Compound, Theory, Remark, Hole barrier from the first layer into the second [eV]
In0.25Al0.5625Ga0.1875N/MgZnO (Mg fraction 0.0625) interface (substrate: In0.125Ga0.875N(10−10)), ML-HSE06+SOC, this method failed a lab check, -0.14
In0.1875Al0.0625Ga0.75As/InAlP (In fraction 0.3125) interface (substrate: In0.125Ga0.875As(001)), ML-HSE06+SOC, this method failed a lab check, 0.73
indium phosphide/AlGaSb (Al fraction 0.3125) interface (substrate: In0.8125Al0.1875As(001)), ML-HSE06+SOC, this method failed a lab check, -0.92
aluminum antimonide/aluminum arsenide interface (substrate: In0.25Al0.75Sb(001)), ML-HSE06+SOC, this method failed a lab check, 0.25
InAs0.0625P0.9375/AlSb on InAs0.9375Sb0.0625(001), ML-HSE06+SOC, this method failed a lab check, -0.41
In0.4375Al0.5625As0.5P0.5/GaAsP (P fraction 0.5) interface (substrate: GaP(110)), ML-HSE06+SOC, this method failed a lab check, -0.08
HgCdS (Hg fraction 0.375)/Hg0.0625Cd0.375Mg0.5625S0.875Te0.125 interface (substrate: MgSe0.875Te0.125(001)), ML-HSE06+SOC, this method failed a lab check, 0.08
In0.1875Al0.4375Ga0.375As/germanium interface (substrate: InP(001)), ML-HSE06+SOC, this method failed a lab check, -0.80
InAlAs (In fraction 0.8125)/ZnMgSe (Zn fraction 0.625) interface (substrate: InP(001)), ML-HSE06+SOC, this method failed a lab check, 1.13
InGaAs (In fraction 0.8125)/cadmium sulfide interface (substrate: In0.625Al0.375As0.4375P0.5625(001)), ML-HSE06+SOC, this method failed a lab check, 1.49
ZnSe/Zn0.1875Mg0.8125S on Si0.93Ge0.07(110), ML-HSE06+SOC, this method failed a lab check, 1.52
Si0.71875Ge0.28125/Si on Si0.6875Ge0.3125(001), ML-HSE06+SOC, this method failed a lab check, 0.15
GaAsSb (Sb fraction 0.5)/HgZnSe (Hg fraction 0.5625) interface (substrate: Hg0.5625Zn0.4375Se(001)), ML-HSE06+SOC, this method failed a lab check, 0.75
InGaAs (In fraction 0.875)/InGaP (In fraction 0.3125) interface (substrate: InP(001)), ML-HSE06+SOC, this method failed a lab check, 0.27
InGaAs (In fraction 0.3125)/AlGaAs (Al fraction 0.375) interface (substrate: In0.25Ga0.75As(001)), ML-HSE06+SOC, this method failed a lab check, 0.17
GaAs0.0625P0.3125Sb0.625/In0.125Ga0.875As0.625P0.375 interface (substrate: GaAs(001)), ML-HSE06+SOC, this method failed a lab check, 0.82
GaAsSb (Sb fraction 0.9375)/In0.25Al0.75As0.5Sb0.5 interface (substrate: GaAs(001)), ML-HSE06+SOC, this method failed a lab check, 0.71
Hg0.3125Cd0.3125Mg0.375Se/AlGaSb (Al fraction 0.125) interface (substrate: GaAs(001)), ML-HSE06+SOC, this method failed a lab check, -1.65
In0.5Al0.125Ga0.375As/gallium antimonide interface (substrate: GaSb(001)), ML-HSE06+SOC, this method failed a lab check, -0.46
GaAs/Al0.375Ga0.625P on GaP(001), ML-HSE06+SOC, this method failed a lab check, 0.95
AlPSb (Sb fraction 0.875)/Hg0.1875Zn0.0625Cd0.3125Mg0.4375S0.75Se0.25 interface (substrate: GaSb(001)), ML-HSE06+SOC, this method failed a lab check, 1.41
Hg0.1875Cd0.0625Mg0.75S0.875Se0.125/SiGe (Ge fraction 0.96875) interface (substrate: Si0.5Ge0.5(001)), ML-HSE06+SOC, this method failed a lab check, -2.18
ZnCdSe (Zn fraction 0.125)/InAlAs (In fraction 0.5625) interface (substrate: Zn0.375Cd0.625Se(001)), ML-HSE06+SOC, this method failed a lab check, -0.57
GaAs/Al0.5Ga0.5Sb on Si(110), ML-HSE06+SOC, this method failed a lab check, -0.91
SiGe (Ge fraction 0.71875)/SiGe (Ge fraction 0.03125) interface (substrate: Si(110)), ML-HSE06+SOC, this method failed a lab check, 0.74
Si0.125Ge0.875/In0.25Al0.75As0.6875P0.3125 on Ge0.9Sn0.1(001), ML-HSE06+SOC, this method failed a lab check, 1.05
GaAs0.625Sb0.375/AlAs on GaAs(001), ML-HSE06+SOC, this method failed a lab check, 1.16
CdMgSe (Cd fraction 0.9375)/gallium antimonide interface (substrate: MgSe(001)), ML-HSE06+SOC, this method failed a lab check, -1.58
indium arsenide/InGaAs (In fraction 0.625) interface (substrate: GaAs(001)), ML-HSE06+SOC, this method failed a lab check, 0.12
InAs/InAs0.1875P0.8125 on GaSb(001), ML-HSE06+SOC, this method failed a lab check, 0.17
ZnSe/Al0.25Ga0.75As0.4375P0.5Sb0.0625 on Ge(110), ML-HSE06+SOC, this method failed a lab check, -0.80
zinc oxide/AlGaN (Al fraction 0.875) interface (substrate: Al0.3125Ga0.6875N(10−10)), ML-HSE06+SOC, this method failed a lab check, 0.76